# Approximate values from a learned model for real and hypothetical materials (not calculations)

| Formula | Space group | System | Method | Remark | Result |
|---|---|---|---|---|---|
| a-Te28Se72 | - | - | an ML model of a learned potential | - | mass density ρm 4.69 g/cm^3 |
| In0.6875Ga0.3125As0.125P0.875/GaAs heterostructure, strained to Al0.5625Ga0.4375As (001) | - | - | ML-HSE06 + spin-orbit coupling | this method failed a lab check | conduction band offset (second layer relative to the first layer) 0.08 eV |
| monoclinic InSr2SbO6 | P21/c, monoclinic | (11-2)-oriented surface, from the bulk band edges | ML-r2SCAN | - | VBM depth below vacuum 6.77 eV |
| spinel Al2ZnSe4 | - | vacancy-mediated Se self-diffusion, ion charge: 2, path: the easiest | ML-HSE06 on a learned potential's paths | - | migration barrier 1.29 eV |
| monoclinic Ga3Ti6Sc3C4 | C2/m, monoclinic | - | ML-r2SCAN | - | ΔEf -0.79 eV/atom |
| rhombohedral Al2Hf4Ba | R-3m, rhombohedral | - | ML-r2SCAN | - | bulk modulus K 61 GPa |
| orthorhombic ordered Cd0.5Zn0.5S | Pna21, orthorhombic | Ga incorporated on the Zn sublattice (Ga(Zn)) | ML-r2SCAN with HSE06 band edges | further charges may be stable | (+1/0) CTL above the VBM 2.67 eV |
| cubic ordered Sr0.75Ca0.25O | Pm-3m, cubic | Ni at an interstitial site (Ni(i)) | an ML model of the study of a defect (r2SCAN, against HSE06's band edges) | further charges may be stable | defect formation energy E_f (EF at midgap, most favorable chemical potentials) 3.52 eV |
| bilayer InTeBr | - | - | ML-r2SCAN+rVV10 | this method failed a lab check | reversible work of separation per unit interface area 0.203 J/m² |
| monoclinic C11H11N3 | C2, monoclinic | - | ML-HSE06 | - | optical permittivity ε_opt 2.96 |
| interface between Ag(111) and AlN(11−20) (wurtzite type) | - | - | ML-r2SCAN+rVV10 | this method failed a lab check | interfacial cleavage energy 1.19 J/m² |
| tetragonal SnAlCuS4 | I-4, tetragonal | - | ML-r2SCAN+rVV10 | - | electron effective mass m* 0.35 m0 |